Approximate values: calculated results with some random noise added.

When a defect pair of substitutional magnesium and substitutional nitrogen (Mg_C–N_C) in C (Fd-3m) is treated with approximate r²SCAN, the (1−/0) CTL above the VBM is 1.51 eV.
For a system consisting of Ga on Sn's site next to N on O's site in rutile SnO2 (P42/mnm) (remark: Ga_Sn–N_O(+3) has rearranged away from the named sites), the approximate PBE0 (1−/3+) CTL above the VBM is 2.58 eV.
Checked the approximate r²SCAN (0/2+) CTL above the VBM for a defect pair of nitrogen substituting for oxygen and a hydrogen interstitial defect (N_O–H_i) in monoclinic HfO2 (P21/c) and got about 1.05 eV.
The approximate PBE0 prediction for the (6−/5−) CTL above the VBM of a defect pair of lanthanum substituting for hafnium and tantalum substituting for hafnium (La_Hf–Ta_Hf) in HfO2 (Pca21) (remark: some electrons of La_Hf–Ta_Hf(-5) may be the host's own; La_Hf–Ta_Hf(-5) may not be converged; some electrons of La_Hf–Ta_Hf(-6) may be the host's own; La_Hf–Ta_Hf(-6) may not be converged) is about 6.01 eV.
We consider a defect pair of germanium substituting for zirconium and hafnium substituting for zirconium (Ge_Zr–Hf_Zr) in monoclinic ZrO2 (P21/c), for which the approximate HSE (2−/0) CTL above the VBM is 3.3 eV.
If you need the (2+/3+) CTL above the VBM for a defect pair of nitrogen substituting for oxygen and strontium substituting for lanthanum (N_O–Sr_La) in rhombohedral LaAlO3 (R-3c), approximate HSE gives about 0.3 eV.
We report the approximate r²SCAN (2−/1−) CTL above the VBM for a defect pair of silicon substituting for gallium and the gallium vacancy (Si_Ga–V_Ga) in ZB GaAs as about 0.50 eV.
Going by approximate r²SCAN, the (2−/1−) CTL above the VBM for the oxygen vacancy (V_O) in ordered Hf0.5Zr0.5O2 (Pc, an ordered alloy) should be about 4.09 eV.
According to approximate r²SCAN, the (1+/2+) CTL above the VBM for substitutional oxygen (O_C) in C (Fd-3m) equals -0.5 eV.
We report the approximate HSE (1−/1+) CTL above the VBM for a defect pair of fluorine substituting for oxygen and silicon substituting for hafnium (F_O–Si_Hf) in ordered Hf0.5Zr0.5O2 (Pc, an ordered alloy) as 4.97 eV.
